Estimates from a network trained on simulations for materials that may not exist.

With ML-r²SCAN+rVV10, we obtain for Zr0.77B0.11La0.06Al0.06O0.982N0.602 glass (remark: a learned potential made the glass) a density of 5.28 g/cm³.